Output of a DFT surrogate for possibly hypothetical materials (not first-principles results).

Calculations on a PdSb/Si(110) Schottky contact with ML-r2SCAN with HSE06 band edges (remark: this method failed a lab check) yield a barrier height Φ$_{Bn}$ of 0.7 eV.
With ML-r²SCAN, we obtain for AgGeClO$_{2}$F (1$\bar{1}$0) (space group P$\bar{1}$) a valence band maximum below the vacuum level of 7.8 eV.
With ML-r2SCAN with hybrid band edges, we obtain for Si$_{0.8}$Be$_{0.2}$O$_{1.8}$ on a single-layer WS$_{2}$ substrate (remark: a learned potential made the glass; this method failed a lab check) a CBO (Si$_{0.8}$Be$_{0.2}$O$_{1.8}$ − WS$_{2}$) of 2.8 eV.
With an ML model of a dielectric-dependent hybrid + spin-orbit coupling, we obtain for the interface of SrZrO$_{3}$ with KNbO$_{3}$ grown on BaTiO$_{3}$(001) (remark: this method failed a lab check) a CBO (KNbO$_{3}$ − SrZrO$_{3}$) of -2.6 eV.